Crystal & Symmetry & Functional & Remark & Result \\
\hline
monoclinic TiO2(11-1) slab & P21/c & ML-r²SCAN+rVV10 & - & E_vac − E_VBM 7.5 eV \\
junction between ZnSeTe (31.25% Te) and MgSSe (75% Se), pseudomorphic on GaAs(001) & - & ML-HSE06+SOC & this method failed a lab check & conduction band offset (second layer relative to the first layer) 0.3 eV \\